Task: estimate the ML-r2SCAN+rVV10 with HSE06 band edges result for a rhombohedral Ga3PO7(11-20)/rhombohedral LiTaO3(11-20) stack.
Answer: valence offset (film less substrate) -0.21 eV

Q: What does ML-r2SCAN+rVV10 with HSE06 band edges give for a hexagonal BN(0001)/rock-salt KH(100) stack?
A: The valence offset (film less substrate) is -2.20 eV.

Task: estimate the ML-r2SCAN+rVV10 with HSE06 band edges result for a cubic Ag3PO4(110)/cubic GaP(111)B stack.
Answer: valence offset (film less substrate) -1.05 eV

Q: What does ML-r2SCAN+rVV10 with HSE06 band edges give for a tetragonal CuAlS2(110)/orthorhombic Sr2Ge(100) stack?
A: The valence offset (film less substrate) is -1.68 eV.

Q: What does ML-r2SCAN+rVV10 with HSE06 band edges give for an orthorhombic Zr3N4(100)/tetragonal HfO2(001) stack?
A: The valence offset (film less substrate) is 2.53 eV.

Task: estimate the ML-r2SCAN+rVV10 with HSE06 band edges result for an orthorhombic BaPbO3(001)/tetragonal Ca4Sb2O(001) stack.
Answer: valence offset (film less substrate) -1.50 eV

Q: What does ML-r2SCAN+rVV10 with HSE06 band edges give for an orthorhombic YAlO3(100)/cubic Si(100) stack, coincidence cell 2?
A: The valence offset (film less substrate) is -4.33 eV.

Task: estimate the ML-r2SCAN+rVV10 with HSE06 band edges result for a half-Heusler TmNiSb(100)/cubic BaSnO3(100) stack (remark: 4f levels left out).
Answer: valence offset (film less substrate) 3.37 eV

Task: estimate the ML-r2SCAN+rVV10 with HSE06 band edges result for Fm-3m BaF2(111) on P21/m HfSe3(001).
Answer: valence offset (film less substrate) -3.33 eV

Task: estimate the ML-r2SCAN+rVV10 with HSE06 band edges result for a tetragonal TmOI(001)/RbAuO2(010) (Pmmm) stack (remark: 4f levels left out).
Answer: valence offset (film less substrate) -2.43 eV

Task: estimate the ML-r2SCAN+rVV10 with HSE06 band edges result for a rock-salt LiI(100)/cubic GaAs(100) stack.
Answer: valence offset (film less substrate) -1.75 eV

Q: What does ML-r2SCAN+rVV10 with HSE06 band edges give for a cubic AgBr(110)/cubic Si(111) stack?
A: The valence offset (film less substrate) is -1.05 eV.